Rough figures, taken from calculations and perturbed at random

4H-silicon carbide, Be-O pair (Be_Si–O_i) | approximate HSE06 (remark: Be_Si–O_i can rearrange into a lower defect) | (2-/-) double acceptor level above the valence band: 1.68 eV
lanthanum aluminate (LaAlO3) (space group R-3c, #167), Na hopping between interstitial positions, rhombohedral, 1+ charge state | approximate r2SCAN | three-dimensional migration energy: 1.21 eV
α-quartz SiO2 (space group P3221), Al on Si's site next to B on Si's site | approximate HSE06 (remark: the host may rearrange around Al_Si–B_Si(+1); the host may rearrange around Al_Si–B_Si(0)) | (0/+) donor level above the valence band: 0.28 eV
copper (Cu) (space group Fm-3m, #225), diffusion of Cu-site Cr via Cu vacancies, fcc | approximate r2SCAN | three-dimensional migration energy: 0.7 eV
o-hafnium oxide (space group Pca2_1, #29), O vacancy defect (Vac_O) | approximate HSE06 | (0/+) donor level above the valence band: 4.3 eV
monoclinic gallium oxide, C-Sn pair (C_O–Sn_Ga) | approximate HSE06 | binding energy of the complex for Fermi level in the middle of the gap (positive if bound): -0.86 eV
aluminum arsenide (AlAs) (space group F-43m, #216), Mg hopping between interstitial positions, zinc-blende, 2+ charge state | approximate r2SCAN | three-dimensional migration energy: 1.43 eV
argutite (germanium dioxide), Si-vacancy pair (Si_Ge–Vac_Ge) | approximate HSE06 (remark: Si_Ge–v_Ge can rearrange into a lower defect; v_Ge can rearrange into a lower defect) | binding energy of the complex for Si_Ge^0 + Vac_Ge^2- -> (Si_Ge–Vac_Ge)^2- (positive if bound): 0.06 eV
α-alumina (space group R-3c, #167), Ca-Ge pair (Ca_Al–Ge_Al) | approximate HSE06 | binding energy of the complex for Ca_Al^0 + Ge_Al^+ -> (Ca_Al–Ge_Al)^+ (positive if bound): 0.14 eV
HfSiO4 (space group I41/amd), La on Hf's site next to Si on Hf's site | approximate HSE06 (remark: the host may rearrange around Si_Hf(+2)) | binding energy of the complex for La_Hf^0 + Si_Hf^2+ -> (La_Hf–Si_Hf)^2+ (positive if bound): 0.84 eV
diamond cubic silicon (space group Fd-3m, #227), S-F pair (S_Si–F_i) | approximate HSE06 | binding energy of the complex for neutral defects (positive if bound): 2.08 eV
cubic Y2O3 (space group Ia-3), Cl on O's site | approximate HSE06 | (-/0) acceptor level above the valence band: 4.5 eV
2H-molybdenum disulfide, F-Se pair (F_S–Se_S) | approximate HSE06 (remark: F_S–Se_S(0) has its parts in two layers) | binding energy of the complex for F_S^0 + Se_S^0 -> (F_S–Se_S)^0 (positive if bound): -0.13 eV
MgO (space group Fm-3m), B on Mg's site next to interstitial H | approximate HSE06 | binding energy of the complex for B_Mg^+ + H_i^- -> (B_Mg–H_i)^0 (positive if bound): 4.02 eV
wurtzite gallium nitride, Ge-F pair (Ge_Ga–F_i) | approximate HSE06 (remark: F_i can rearrange into a lower defect) | binding energy of the complex for Fermi level at the valence band maximum (positive if bound): -0.44 eV
tungsten disulfide (WS2) (space group P6_3/mmc, #194), Pd hopping between interstitial positions, bulk 2H, neutral charge state | approximate r2SCAN | migration barrier in the (0 0 1) plane: 0.48 eV
zinc-blende cadmium telluride (space group F-43m, #216), Na-P pair (Na_Cd–P_Te) | approximate HSE06 | (2-/-) double acceptor level above the valence band: 1.41 eV
rutile titanium dioxide, O vacancy defect (Vac_O) | approximate HSE06 (remark: sensitive to the host's soft mode) | (0/+) donor level above the valence band: 3.62 eV
wurtzite aluminum nitride (space group P6_3mc, #186), Ca-Ca pair (Ca_Al–Ca_Al) | approximate HSE06 | binding energy of the complex for Ca_Al^+ + Ca_Al^+ -> (Ca_Al–Ca_Al)^2+ (positive if bound): -0.28 eV
c-indium oxide, Mg-Zn pair (Mg_In–Zn_In) | approximate HSE06 (remark: the host may rearrange around Mg_In–Zn_In(+1); the host may rearrange around Zn_In(+1)) | binding energy of the complex for Mg_In^0 + Zn_In^+ -> (Mg_In–Zn_In)^+ (positive if bound): 1.35 eV
h-BN (space group P63/mmc), O on N's site next to interstitial H | approximate HSE06 | binding energy of the complex for O_N^+ + H_i^0 -> (O_N–H_i)^+ (positive if bound): 0.09 eV
nickel monosilicide (NiSi) (space group Pnma, #62), diffusion of Ni-site Mo via Ni vacancies, orthorhombic | approximate r2SCAN | barrier to migration in the [0 1 0] direction: 2.62 eV
zinc-blende Si0.5Ge0.5 (space group F-43m, #216), Ga-H pair (Ga_Si–H_i), an ordered alloy | approximate HSE06 | binding energy of the complex for Ga_Si^- + H_i^- -> (Ga_Si–H_i)^2- (positive if bound): -0.2 eV
tetragonal strontium titanate (space group I4/mcm, #140), La-vacancy pair (La_Sr–Vac_O) | approximate HSE06 (remark: sensitive to the host's soft mode; the perfect host can distort, which the reference lacks) | binding energy of the complex for Fermi level in the middle of the gap (positive if bound): -0.05 eV
HfZrO4 (space group Pc), Al on Hf's site next to a vacancy of O, an ordered alloy | approximate HSE06 | binding energy of the complex for Al_Hf^- + Vac_O^0 -> (Al_Hf–Vac_O)^- (positive if bound): 0.07 eV
titanium nitride (TiN) (space group Fm-3m, #225), diffusion of Ti-site Zn via Ti vacancies, rock-salt | approximate r2SCAN | three-dimensional migration energy: 2.93 eV
Mo (space group Im-3m), Zn migration by the vacancy mechanism, bcc, on Mo's site, paired with a vacancy of Mo | approximate r2SCAN | three-dimensional migration energy: 1.05 eV
zirconia (ZrO2) (space group P2_1/c, #14), As hopping between interstitial positions, monoclinic, 5+ charge state | approximate HSE06 | barrier to migration in the [1 0 1] direction: 2.17 eV
zinc-blende InP (space group F-43m), P on In's site next to P on In's site | approximate HSE06 | binding energy of the complex for P_In^0 + P_In^0 -> (P_In–P_In)^0 (positive if bound): 0.78 eV
IGZO (InGaZnO4) (space group P2/m, #10), N-vacancy pair (N_O–Vac_O), an ordered alloy | approximate HSE06 | binding energy of the complex for neutral defects (positive if bound): 1.3 eV
tantalum carbide (TaC) (space group Fm-3m, #225), diffusion of Ta-site Zn via Ta vacancies, rock-salt | approximate r2SCAN (remark: The lowest form has the vacancy as far from the guest as the definition allows, so they may repel, and be kept together only by the definition) | three-dimensional migration energy: 4.44 eV
CaF2 (space group Fm-3m), B migration by the interstitial mechanism, fluorite-type, charge -1, unpaired electrons: 2 | approximate r2SCAN | three-dimensional migration energy: 1 eV